Machine-learning estimates, not calculations

- cubic Ir(110)/rhombohedral LaCuO3(10-14) interface: ML-r2SCAN+rVV10 ideal work of separation (W_sep) 3.18 J/m^2
- tetragonal Nb3B2(100)/cubic AlP(110) interface: ML-r2SCAN+rVV10 (remark: this method failed a lab check: work of separation) ideal work of separation (W_sep) 2.67 J/m^2
- triclinic Bi4O7(010)/cubic InAs(110) interface: ML-r2SCAN+rVV10 ideal work of separation (W_sep) 0.29 J/m^2
- cubic YMg(110)/cubic BaNbO3(100) interface: ML-r2SCAN+rVV10 ideal work of separation (W_sep) 1.76 J/m^2
- tetragonal SnO2(110)/orthorhombic KNbO3(010) interface: ML-r2SCAN+rVV10 ideal work of separation (W_sep) 1.52 J/m^2
- C2/m TaSb2(001) on Fm-3m Pt(111): ML-r2SCAN+rVV10 ideal work of separation (W_sep) 4.35 J/m^2
- I4/mmm Pt2Si(101) on C2/m MgMoO4(010): ML-r2SCAN+rVV10 (remark: this method failed a lab check: work of separation) ideal work of separation (W_sep) 0.37 J/m^2
- Be(0001)/HfSi(111) interface: ML-r2SCAN+rVV10 (remark: this method has passed no lab check, and failed one on pairs that react) separation work 2.72 J/m^2